Estimated by a model fitted to DFT

Mo(111) [Im3̄m] grown on BeTe(110) [F4̄3m] was studied in ML-predicted r2SCAN+rVV10 (remark: this method failed a lab check: work of separation), where its work per unit area to separate the interface into two free surfaces equals 2.29 J/m2.
Within ML-predicted r2SCAN+rVV10, NbAu₂(101̄0) [P6/mmm] grown on TaP(103) [I4₁md] is found to have a work per unit area to separate the interface into two free surfaces of 3.95 J/m2.
Within ML-predicted r2SCAN+rVV10, Sc₃InN(110) [Pm3̄m] grown on HfS₂(0001) [P3̄m1] (remark: this method failed a lab check: work of separation) is found to have a work per unit area to separate the interface into two free surfaces of 1.65 J/m2.
Fd-3m LuRh2(111) on Fm-3m YN(100) was studied in ML-predicted r2SCAN+rVV10 (remark: this method failed a lab check: work of separation), where its work per unit area to separate the interface into two free surfaces equals 1.98 J/m2.
Ca(111) [Fm3̄m] grown on ScRh₃(110) [Pm3̄m] was studied in ML-predicted r2SCAN+rVV10, where its work per unit area to separate the interface into two free surfaces equals 3 J/m2.
Ir(100) [Fm3̄m] grown on ZnAl₂S₄(100) [Fd3̄m] was studied in ML-predicted r2SCAN+rVV10 (remark: this method failed a lab check: work of separation), where its work per unit area to separate the interface into two free surfaces equals 2.59 J/m2.
Within ML-predicted r2SCAN+rVV10, Li₂O(111) with an Ag(001) overlayer (remark: this method failed a lab check: a work of adhesion's change between two substrates) is found to have a reversible work per unit area to separate the interface into two free surfaces of 0.67 J/m2.
TiSb₂(101) [I4/mcm] grown on CoAl(110) [Pm3̄m] was studied in ML-predicted r2SCAN+rVV10, where its work per unit area to separate the interface into two free surfaces equals 2.45 J/m2.
P4132 Mo3Al2C(100) on P21/m Nb2Se3(10-1) was studied in ML-predicted r2SCAN+rVV10, where its work per unit area to separate the interface into two free surfaces equals 1.66 J/m2.
LiGaO₂(100) with a Fe(110) overlayer was studied in ML-predicted r2SCAN+rVV10 (remark: this method failed a lab check: a work of adhesion's change between two substrates), where its reversible work per unit area to separate the interface into two free surfaces equals 2.04 J/m2.
Within ML-predicted r2SCAN+rVV10, β-gallia-structured Ga₂O₃(010) with an Ag(001) overlayer (remark: this method failed a lab check: a work of adhesion's change between two substrates) is found to have a reversible work per unit area to separate the interface into two free surfaces of 1.33 J/m2.
Within ML-predicted r2SCAN+rVV10, P42/mnm MgF2(110) on F-43m HfPdSn(100) is found to have a work per unit area to separate the interface into two free surfaces of 0.81 J/m2.
Within ML-predicted r2SCAN+rVV10, Pnma CaTiO3(010) on Pnma LaCrO3(001) is found to have a work per unit area to separate the interface into two free surfaces of 1.43 J/m2.
Within ML-predicted r2SCAN+rVV10, CaF₂(111) [Fm3̄m] grown on Ba₂PCl(0001) [R3̄m] is found to have a work per unit area to separate the interface into two free surfaces of 0.37 J/m2.
InGaSb₂(001) [P4̄m2] [zincblende (100)] grown on Ar(111) [Fm3̄m] was studied in ML-predicted r2SCAN+rVV10, where its work per unit area to separate the interface into two free surfaces equals 0.14 J/m2.
WC(112̄0) [P6̄m2] grown on CdSe(111)A [F4̄3m] was studied in ML-predicted r2SCAN+rVV10 (remark: this method failed a lab check: work of separation), where its work per unit area to separate the interface into two free surfaces equals 1.43 J/m2.
Pnma Cr3C(001) on R-3m CdCl2(0001) was studied in ML-predicted r2SCAN+rVV10 (remark: this method failed a lab check: work of separation), where its work per unit area to separate the interface into two free surfaces equals 0.94 J/m2.
CuAu₃(111) [Pm3̄m] grown on RbO(011) [Immm] was studied in ML-predicted r2SCAN+rVV10 (remark: this method failed a lab check: work of separation), where its work per unit area to separate the interface into two free surfaces equals 0.6 J/m2.
Within ML-predicted r2SCAN+rVV10, RbHoS₂(112̄0) [R3̄m] grown on PbCl₂(001) [Pnma] is found to have a work per unit area to separate the interface into two free surfaces of 0.5 J/m2.
TiB(101) [Pnma] grown on Ti₂AlC(0001) [P6₃/mmc] was studied in ML-predicted r2SCAN+rVV10, where its work per unit area to separate the interface into two free surfaces equals 4.44 J/m2.
MnBi(101̄0) [P6₃/mmc] grown on Rb₂PbCl₆(110) [Fm3̄m] was studied in ML-predicted r2SCAN+rVV10 (remark: this method failed a lab check: work of separation), where its work per unit area to separate the interface into two free surfaces equals 1.15 J/m2.
Within ML-predicted r2SCAN+rVV10, NbSi₂(0001) [P6₂22] grown on SrCuAs(112̄0) [P6₃/mmc] (remark: this method failed a lab check: work of separation) is found to have a work per unit area to separate the interface into two free surfaces of 1.96 J/m2.
ZnSe(110) [F4̄3m] grown on NaBr(110) [Fm3̄m] was studied in ML-predicted r2SCAN+rVV10, where its work per unit area to separate the interface into two free surfaces equals 0.63 J/m2.
Within ML-predicted r2SCAN+rVV10, Fm-3m La(100) on Pm-3m YMg(110) is found to have a work per unit area to separate the interface into two free surfaces of 1.67 J/m2.